# Values estimated by a neural network for materials that may not exist (not simulated directly)

We ran ML-r2SCAN+rVV10 on the Ru(0001)–Ti-terminated Ti5Si3(10−11) interface (remark: this method failed a lab check) and found that its work of separation is 4.7 J/m².